* In$_{0.6875}$Al$_{0.3125}$As$_{0.5625}$Sb$_{0.4375}$–Al$_{0.125}$Ga$_{0.875}$As$_{0.0625}$Sb$_{0.9375}$ heterointerface, strained to AlSb (001): ML-HSE06 + SOC (remark: this method failed a lab check) ΔE$_{c}$ (second layer relative to the first layer) 0.26 eV
* scandium tungsten oxide Sc$_{2}$WO$_{6}$ (space group P4$_{2}$/mnm, tetragonal), (110) surface: ML-r2SCAN E$_{vac}$ − E$_{VBM}$ 7.41 eV
* Ta$_{4}$GeB (space group P4/mcc, tetragonal), Ta_B–B_Ta double antisite, charge: 0: ML-r2SCAN ΔE for site exchange of a nearby atom pair 4.75 eV
* SrTi$_{0.25}$Sn$_{0.75}$O$_{3}$–PbZrO$_{3}$ heterointerface, strained to SrSnO$_{3}$ (001): an ML model of a dielectric-dependent hybrid + SOC (remark: this method failed a lab check) ΔE$_{c}$ (second layer relative to the first layer) -0.40 eV
* amorphous Ti58Mg42 oxide: ML-r2SCAN+rVV10 (remark: a learned potential made the glass) tensile modulus 125 GPa
* amorphous SiO$_{2}$-Sc$_{2}$O$_{3}$-TiO$_{2}$ (molar ratio 79.3:8.7:12): ML-r2SCAN (remark: a learned potential made the glass) ΔE$_{f}$ -3.03 eV per atom
* crystalline VN/a-HfO$_{2}$ interface: ML-r2SCAN (remark: a learned potential made the glass) unrelaxed W$_{sep}$ 1.80 J m-2
* La-Ti-Ga-Pt compound La$_{8}$Ti$_{2}$Ga$_{11}$Pt$_{6}$ (space group P-4m2, tetragonal): ML-r2SCAN Drude plasma frequency 2.26 eV